Every entry in this file is a machine-learned estimate of what the listed functional would return, not a calculated or measured result. Some random noise has been added.

Method: estimated HSE06; property: defect-defect binding energy; structure: the nearest-neighbour configuration of the vanadium-on-Si substitution and the Br_O substitutional defect in α-quartz SiO2 (remark: all defects neutral); value: 1.54 eV.
The estimated HSE06 functional places the binding energy (neutral pair relative to its separate neutral parts, positive if bound) for a defect pair in Ge with Na substituting for Ge next to F at a site normally held by Ge at about 3.0 eV.
If you need the pair binding energy (neutral charge states, negative if unbound) for one Hf atom in place of a host Sn atom next to S on the O sublattice in litharge-type SnO, estimated HSE06 gives about -0.4 eV.
For the TiN(001)/WC-ended W2C(110) (ζ-Fe2N structure) junction incorporating Zr at 7.5 atoms per nm² (remark: this method has passed no lab check, and failed one on pairs that react), estimated r2SCAN+rVV10 gives the separation energy per unit area (after relaxation, impurity kept on the side that minimizes the energy) as 2.33 J/m².
The estimated HSE06 prediction for the binding energy (energy released when two neutral defects form a neutral pair) of an extra N atom between lattice sites directly beside a single Pd atom replacing Ga in wurtzite GaN is about 1.7 eV.
This section concerns an extra Mn atom between lattice sites and Ni at an interstitial site side by side in SiGe, ordered as zinc blende (the real alloy is random), whose defect binding energy (pair and separate parts all uncharged, positive means bound) in estimated HSE06 is about 1.1 eV.
The relaxed work of adhesion for an interface holding 1.4e15 atoms/cm² of H between TiN(001) and TiO2(100) (rutile structure) (remark: not checked against measurements), according to estimated r2SCAN, is about 0.2 J/m2.
As for a pair of adjacent defects in 3C-SiC comprising the B-on-Si substitution and Ag at a site normally held by Si, the binding energy (neutral pair relative to its separate neutral parts, positive if bound) with estimated HSE06 comes out at 0.7 eV.
Estimated r2SCAN segregation energy (energy change on moving the dopant from inside the semiconductor to its most stable interface site) for the Nb_i defect located at the Ge(111)/NbO boundary (remark: an idealized interface): -4.2 eV.
Estimated r2SCAN energy of segregation (dopant at the optimal interface site minus dopant in the semiconductor) for interstitial Fe at the PdGa/Si(111) interface (remark: an idealized interface): -1.3 eV.
For reference, the estimated r2SCAN dopant segregation energy (best interface site relative to the semiconductor interior, negative if the interface is preferred) for a single Cr interstitial at the plane of contact between Ni2In3 and Si(001) (remark: an idealized interface) is about -1.7 eV.
For the binding energy (cost of moving the two defects far apart, all species neutral) of the Sc-on-In substitution next to Fe at an interstitial site in zinc-blende InP, estimated HSE06 yields about 0.7 eV.
The entry for a single Ni interstitial at the boundary between Si(110) and a film of Sr5Ge3 (remark: an idealized interface) records the estimated r2SCAN segregation energy (final minus initial energy as the dopant leaves the semiconductor interior for the best interface site) as -1.3 eV.
Note on the 1NN complex of Hf at an interstitial site with the Nb_i defect in zinc-blende GaP: neutral complex binding energy with estimated HSE06 is about 1.6 eV.
For interstitial vanadium paired with Br on the S sublattice at nearest-neighbour distance in bulk 2H-WS2, we find the estimated HSE06 association energy (energy released on pairing, with all species neutral) to be about 0.6 eV.
Property: energy of segregation (dopant at the optimal interface site minus dopant in the semiconductor); system: Re on SiGe(110) with an extra Pd atom between lattice sites at the interface (remark: an idealized interface); estimated r2SCAN value: about -1.75 eV.
